Estimates, from a fitted model

Table. ML-estimated band gap [electronvolts].
SnS0.6Se1.4 [P-3m1, trigonal], 1.38
BeK2GeS4, 3.63
K3SeH, 3.53
Cs4TeBr8, 2.67
K4SnS4 [P-43n, cubic], 2.76
NaSiGaS4, 3.82
K2Mg2Mo0.08S2.92O12, 4.37
BaCe3Cl2O17Sr3, 3.19
Rb2ZrCl4Br1.9F0.1, 3.78
Li0.4Na1.6B3SbO8, 4.23
CsYS2, 3.89
TlCrNi3P8O24, 3.40
BaTi4Nb6O24, 3.12
FeGe0.05Si3.95P4, 1.23
Ba0.15Fe2.85Se4, 0.64
K3SmTe0.48As2S7.52, 2.11
SrO2Sb2, 1.19
Rb4Sn(CdCl4)3 [Pnma, orthorhombic], 3.88
V2Te2C0.45O8.55, 2.24
AlSb0.75As0.25, 1.58
Cu0.635Ga0.62Ge0.345Sn0.03S2, 2.24
Co(InO3)2, 1.54
KSN3, 4.19
ordered CaSe0.5Te0.5, 3.76
Ba5Ga6MnSe15, 2.20
OH6SiCuC2Cl2, 3.99
Sc1.88Al0.12Si2O7, 6.48
NaFe0.5Ga0.5Cl4, 2.96
K0.3Rb0.7Pb2Br5, 3.40
BaPr2Nb2O9 [Cmc21, orthorhombic], 3.90
Cu1.37Ag0.63ZnGeSe4, 1.34
ordered Al0.5In0.5Se, 1.33